Crystal  Space group  Theory  Surface energy [J m-2]
Tm₂V₃Ge₄(010)  P2₁/c  ML-DFT (r2SCAN)  1.73